Output of a DFT surrogate (not calculations).

* Ba3RhBi3 (C2/m): ML-r²SCAN+rVV10 plasma energy 1.9 eV